Estimates from a network trained on simulations for real and hypothetical materials

When Mg3TiIr4 (P4/mmm) is calculated with ML-DFT (r2SCAN), the heat of formation is -0.61 eV atom⁻¹.

When ordered Mg0.2Zn0.8Te (I-4) is calculated with ML-HSEsol, the heat of formation is -0.66 eV atom⁻¹.